Values estimated by a neural network for materials that may not exist (not first-principles results).

Crystal; Space group; Case; Method; Remark; Result
AgZnPS4; Pna21; Li on Zn's site, in the growth that favours it most; ML-r²SCAN with HSE06 band edges; further charges may be stable; defect formation energy with EF halfway between the VBM and CBM -0.39 eV
Al₄ZnMnTi₂; P6₃mc, no. 186; -; ML-r²SCAN; -; formation enthalpy -0.35 eV per atom
SrTi₀.₇₅Sn₀.₂₅O₃/PbTi₀.₇₅Hf₀.₂₅O₃ heterostructure, coherently strained to (001)-oriented SrTiO₃; -; -; an ML model of a dielectric-dependent hybrid with spin–orbit coupling; this method failed a lab check; ΔEv (SrSn₀.₂₅Ti₀.₇₅O₃ relative to PbHf₀.₂₅Ti₀.₇₅O₃) -1.16 eV
(100) Bi₄Au₃Y₃ surface; I4̄3d, no. 220; -; ML-r²SCAN; -; specific surface energy 0.88 J/m2
(001) Al₄₇AgSc₁₆ surface; I4/mmm, no. 139; -; an ML model of the study of adsorption in HSE06+D4 (starting from r²SCAN's structures); -; adsorption energy E_ads of OH calculated using HSE06 with the D4 dispersion correction -1.34 eV
TiN (001)/BaO (110); -; -; ML-r²SCAN+rVV10 with HSE06 band edges; -; Schottky barrier to the conduction band -0.05 eV
film of largely disordered Au₃Ca on a-ZrO₂, with 7 interfacial O atoms per nm²; -; -; ML-r²SCAN; a learned potential made the glass; rigid work of separation 3.32 J/m2
ordered SrSe₀.₈Te₀.₂; Immm, no. 71; at 300 kelvin; ML-r²SCAN+rVV10; -; isotope-pure lattice thermal conductivity (LTC) 8.0 W m-1 K-1